At the ML-DFT-r2SCAN level, V2Zn3Ga (space group Fmmm) shows a cohesive energy per atom of 2.93 eV atom⁻¹.
According to ML-DFT-r2SCAN, Ti2NiFe2CuGa2 (space group P-4m2) has a cohesive energy per atom of 4.43 eV atom⁻¹.
According to ML-r²SCAN+rVV10, La3Hf3Th9Si2Bi12N6 (space group Cmmm) has a cohesive energy per atom of 5.70 eV atom⁻¹.
At the ML-DFT-r2SCAN level, GdMn4Al6Fe2Rh (space group I222) shows a cohesive energy per atom of 4.18 eV atom⁻¹.
According to ML-r²SCAN+rVV10, C10H9O3 (space group Amm2) has a cohesive energy per atom of 5.12 eV atom⁻¹.
At the ML-DFT-r2SCAN level, HBa5Bi6O18 (space group P3) shows a cohesive energy per atom of 4.43 eV atom⁻¹.
At the ML-DFT-r2SCAN level, ZnBeGe2O6 (space group Ibam) shows a cohesive energy per atom of 4.96 eV atom⁻¹.
At the ML-r²SCAN+rVV10 level, Ba3Sc2O5I2 (space group I4/mmm) shows a cohesive energy per atom of 5.90 eV atom⁻¹.
At the ML-DFT-r2SCAN level, CaAl2Se4 (space group Pbca) shows a cohesive energy per atom of 4.16 eV atom⁻¹.
At the ML-r²SCAN+rVV10 level, TeICl (space group P21/c) shows a cohesive energy per atom of 2.10 eV atom⁻¹.
At the ML-r²SCAN+rVV10 level, CuSnTe2 (space group R-3m) shows a cohesive energy per atom of 3.28 eV atom⁻¹.
According to ML-r²SCAN+rVV10, CsK2CeI8 (space group P2/m) has a cohesive energy per atom of 2.88 eV atom⁻¹.